Approximate values from a learned model for real and hypothetical materials (not simulated directly)

compound, space group, system, functional, remark, result
"Se-Sb-Ga glass (30 at.% Sb and 16 at.% Ga, balance Se)", -, -, ML-r²SCAN+rVV10, a learned potential made the glass, mass per unit volume 5.15 g/cm^3
Br-doped Ag at 850 K, -, -, ML-r²SCAN, -, grain-boundary segregation free energy ΔG_seg -0.49 eV
"S-As-Ga-Si glass (23 at.% As, 10 at.% Ga and 5 at.% Si, balance S)", -, -, an ML model of a learned potential, -, density (d) 2.82 g/cm^3
O4SrP2, "R-3m, No. 166", Bi substituting for O, ML-HSE, further charges may be stable, (+1/0) thermodynamic transition level above the valence band edge 1.89 eV
aluminum yttrium scandium silicon oxide glass (Al0.56Y0.23Sc0.13Si0.08O1.54), -, -, ML-HSE, a learned potential made the glass, predicted band gap including tail states 5.39 eV
Al2Zn2TeAs2Se, "P-1, No. 2", -, ML-r²SCAN+rVV10, -, predicted bandgap 1.85 eV
Sn, I41/amd, dilute Fe solute, ML-r²SCAN, -, solution energy E_sol (elemental solute reference) 1.41 eV
rhombohedral perovskite-type LaAlO3 (10−14) with a Sr (001) overlayer, -, -, ML-r²SCAN+rVV10, this method failed a lab check, work of interfacial separation per unit area 0.95 J m-2
Si-In-O glass (cation ratio Si:In = 81:19), -, -, ML-r²SCAN, a learned potential made the glass, DC dielectric constant 5.34
Fm-3m CoSi2 (110)/P-4m2 AlGaAs2 (001) [zincblende (100)], -, -, ML-r²SCAN+rVV10 with HSE06 band edges, this method failed a lab check, n-type barrier height 1.03 eV
BaSeO3, P21/c, at 300 K, ML-r²SCAN, -, isotopically pure lattice thermal conductivity 1.50 W/m-K
Zn0.1875Cd0.8125Se/Hg0.375Zn0.125Cd0.5S0.5Se0.5 heterojunction on a (001) InP substrate, -, -, ML-HSE06+SOC, this method failed a lab check, CBO (second layer − the first layer) -0.46 eV
GaP3N6, P-1, "Tm on Ga's site, in the growth that favours it most", ML-r²SCAN with HSE06 band edges, further charges may be stable, formation energy with the Fermi level at midgap 1.67 eV
Bi3Al5S12, "P-1, No. 2", -, ML-HSE, -, electronic dielectric constant 6.74
HgCoBr4, "P-42c, No. 112", -, ML-HSE, -, predicted bandgap 2.85 eV
spinel-type ZnAl2O4 (001) with a CuZn (110) overlayer, -, -, ML-r²SCAN+rVV10, this method failed a lab check, work of interfacial separation per unit area 0.73 J m-2